{"compound": "Ir(111)/Sc₂Si₂O₇(111) (thortveitite type) interface", "method": "ML-r2SCAN+rVV10", "remark": "this method failed a lab check", "work of separation [J/m2]": 1.0}
{"compound": "Pd(111)/KBr(110) (rock salt type) interface", "method": "ML-r2SCAN+rVV10", "remark": "this method failed a lab check", "work of separation [J/m2]": 0.7}
{"compound": "Al₃Sc(111)/NiSi₂(111) (fluorite type) interface", "method": "ML-r2SCAN+rVV10", "remark": "this method failed a lab check", "work of separation [J/m2]": 2.2}
{"compound": "NiAl(110)/NaF(001) (rock salt type) interface", "method": "ML-r2SCAN+rVV10", "remark": "this method failed a lab check", "work of separation [J/m2]": 0.4}
{"compound": "RuAl(110) on BaSO4(100) (baryte structure)", "method": "ML-r2SCAN+rVV10", "remark": "this method failed a lab check", "work of separation [J/m2]": 0.6}
{"compound": "Fe(110) on Ti2N(110) (anti-rutile structure)", "method": "ML-r2SCAN+rVV10", "remark": "this method failed a lab check", "work of separation [J/m2]": 3.6}
{"compound": "Al3Sc(111) on SrVO3(110) (cubic perovskite structure)", "method": "ML-r2SCAN+rVV10", "remark": "this method failed a lab check", "work of separation [J/m2]": 1.6}
{"compound": "RuAl(110)/Ta-terminated Ta₂N(0001) (ε-Fe2N type) interface", "method": "ML-r2SCAN+rVV10", "remark": "this method failed a lab check", "work of separation [J/m2]": 5.5}
{"compound": "V(110)/Ta-terminated Ta₂N(0001) (ε-Fe2N type) interface", "method": "ML-r2SCAN+rVV10", "remark": "this method failed a lab check", "work of separation [J/m2]": 5.7}
{"compound": "Ga(010)/Ca-terminated CaZrO₃(010) (orthorhombic perovskite type) interface", "method": "ML-r2SCAN+rVV10", "remark": "this method failed a lab check", "work of separation [J/m2]": 1.0}
{"compound": "Tl(0001)/Ga₂O₃(01−12) (corundum structure) interface", "method": "ML-r2SCAN+rVV10", "remark": "this method failed a lab check", "work of separation [J/m2]": 0.8}
{"compound": "Ir(001) on V-ended V2AlC(0001) (211 MAX structure)", "method": "ML-r2SCAN+rVV10", "remark": "this method failed a lab check", "work of separation [J/m2]": 6.6}
{"compound": "Ir(001)/TaB(101) (CrB type) interface", "method": "ML-r2SCAN+rVV10", "remark": "this method failed a lab check", "work of separation [J/m2]": 5.5}
{"compound": "Re(0001) on RuO2(110) (rutile structure)", "method": "ML-r2SCAN+rVV10", "remark": "this method failed a lab check", "work of separation [J/m2]": 3.0}
{"compound": "W(110)/PtCoO₂(01−12) (delafossite type) interface", "method": "ML-r2SCAN+rVV10", "remark": "this method failed a lab check", "work of separation [J/m2]": 3.7}
{"compound": "Cu(001) on Mo2N(101) (anti-anatase structure)", "method": "ML-r2SCAN+rVV10", "remark": "this method failed a lab check", "work of separation [J/m2]": 3.0}
{"compound": "Ag(001)/Mo₅Si₃(101) (W5Si3 type) interface", "method": "ML-r2SCAN+rVV10", "remark": "this method failed a lab check", "work of separation [J/m2]": 2.5}
{"compound": "Ag(111) on MgF2(100) (rutile structure)", "method": "ML-r2SCAN+rVV10", "remark": "this method failed a lab check", "work of separation [J/m2]": 0.3}
{"compound": "Cd(0001)/BaO-terminated BaZrO₃(001) (cubic perovskite type) interface", "method": "ML-r2SCAN+rVV10", "remark": "this method failed a lab check", "work of separation [J/m2]": 0.6}
{"compound": "Sn(100) on BN(110) (zinc blende structure)", "method": "ML-r2SCAN+rVV10", "remark": "this method failed a lab check", "work of separation [J/m2]": 0.5}
{"compound": "CuZn(110)/Li₂O(110) (antifluorite type) interface", "method": "ML-r2SCAN+rVV10", "remark": "this method failed a lab check", "work of separation [J/m2]": 1.0}
{"compound": "Ti(0001) on Ti-ended Ti2AlC(0001) (211 MAX structure)", "method": "ML-r2SCAN+rVV10", "remark": "this method failed a lab check", "work of separation [J/m2]": 4.4}
{"compound": "Fe(110)/NiSi₂(110) (fluorite type) interface", "method": "ML-r2SCAN+rVV10", "remark": "this method failed a lab check", "work of separation [J/m2]": 4.0}
{"compound": "Cu(001)/MgB₂(10−11) (aluminium diboride type) interface", "method": "ML-r2SCAN+rVV10", "remark": "this method failed a lab check", "work of separation [J/m2]": 2.9}
{"compound": "K(110) on Sr-ended SrHfO3(010) (orthorhombic perovskite structure)", "method": "ML-r2SCAN+rVV10", "remark": "this method failed a lab check", "work of separation [J/m2]": 0.4}
{"compound": "AgMg(110)/BaO-terminated BaSnO₃(001) (cubic perovskite type) interface", "method": "ML-r2SCAN+rVV10", "remark": "this method failed a lab check", "work of separation [J/m2]": 0.7}
{"compound": "Ni(001)/LiYF₄(101) (scheelite type) interface", "method": "ML-r2SCAN+rVV10", "remark": "this method failed a lab check", "work of separation [J/m2]": 0.6}
{"compound": "V(110)/TiSi(210) (FeB type) interface", "method": "ML-r2SCAN+rVV10", "remark": "this method failed a lab check", "work of separation [J/m2]": 4.1}
{"compound": "Ni(001)/Ti-terminated Ti₂AlC(0001) (211 MAX type) interface", "method": "ML-r2SCAN+rVV10", "remark": "this method failed a lab check", "work of separation [J/m2]": 5.6}
{"compound": "NiAl(110)/MoB₂(10−14) (rhombohedral MoB₂ type) interface", "method": "ML-r2SCAN+rVV10", "remark": "this method failed a lab check", "work of separation [J/m2]": 3.1}
{"compound": "Ta(110)/SrF₂(110) (fluorite type) interface", "method": "ML-r2SCAN+rVV10", "remark": "this method failed a lab check", "work of separation [J/m2]": 0.7}
{"compound": "Cu(111)/CaCO₃(10−14) (calcite type) interface", "method": "ML-r2SCAN+rVV10", "remark": "this method failed a lab check", "work of separation [J/m2]": 0.6}